Predictions of a model fitted to DFT for real and hypothetical materials (not simulated directly)

* BaCaTaN3 (C2/c, no. 15): ML-hybrid DFT (HSE06) estimated band gap 2.9 eV
* PuPN3 (Cmcm, no. 63): ML-hybrid DFT (HSE06) estimated band gap 1.6 eV
* Al2Te (P-3m1, no. 164): ML-hybrid DFT (HSE06) estimated band gap 0.0 eV
* ErCuSe2 (P3m1, no. 156): ML-GW (G0W0@HSE06) (remark: 4f levels left out) estimated band gap 2.2 eV
* Cs4BaAu3I9 (Cm): ML-HSE06+D3 estimated band gap 3.5 eV
* Cu3MgO(PO4)2 (P1): ML-hybrid DFT (HSE06) estimated band gap 3.3 eV
* Hg8Cd7GeO16 (C2/m, no. 12): ML-hybrid DFT (HSE06) estimated band gap 0.7 eV
* MnFe2F9 (P-3m1, no. 164): ML-hybrid DFT (HSE06) estimated band gap 2.9 eV
* La4Mn2FeNiO12 (R3, no. 146): ML-hybrid DFT (HSE06) estimated band gap 1.3 eV
* K2GeP2 (Ibam, no. 72): ML-hybrid DFT (HSE06) estimated band gap 1.9 eV
* In3GaSnSb2Se (P21212, no. 18): ML-GW (G0W0@r2SCAN) estimated band gap 0.3 eV
* NaAgThS3 (Cmcm, no. 63): ML-hybrid DFT (HSE06) estimated band gap 3.2 eV
* CdSn2As2 (Ibam, no. 72): ML-hybrid DFT (HSE06) estimated band gap 0.0 eV
* Rb2SBr4 (I4/mmm): ML-hybrid DFT (HSE06) estimated band gap 2.9 eV
* Na2GaAlS4 (I-42m, no. 121): ML-hybrid DFT (HSE06) estimated band gap 3.9 eV
* Cs3FeF6 (P21, no. 4): ML-hybrid DFT (HSE06) estimated band gap 5.2 eV
* CsAl7O2N6 (I-4m2, no. 119): ML-hybrid DFT (HSE06) estimated band gap 4.5 eV
* La3ScCu2Ag6 (Cm, no. 8): ML-hybrid DFT (HSE06) estimated band gap 0.0 eV
* MgCoS2 (I-42d, no. 122): ML-hybrid DFT (HSE06) estimated band gap 3.3 eV
* KOsS3O13 (P-1, no. 2): ML-hybrid DFT (HSE06) estimated band gap 2.3 eV
* K7Ca3Al2 (I4/mmm): ML-G0W0 with spin-orbit coupling estimated band gap 0.8 eV
* La6Ge3S14 (P213, no. 198): ML-hybrid DFT (HSE06) estimated band gap 2.6 eV
* Ba3BiAl2O8 (P2/c, no. 13): ML-hybrid DFT (HSE06) estimated band gap 1.2 eV
* As5Al2O12 (C2/m): ML-hybrid DFT (HSE06) estimated band gap 1.9 eV